These calculated values have been blurred a little, so none is exact

P replacing a C atom beside Cl replacing a C atom in 4H-SiC was studied in approximate HSE06, where its binding energy (positive if they attract) (Cl_C(0) + P_C(+1) → Cl_C–P_C(+1)) equals 0.07 eV.